- CaSrMgAs₂ (Cmc2₁, no. 36): ML-r2SCAN+rVV10 and r2SCAN electron Fröhlich coupling constant 0.98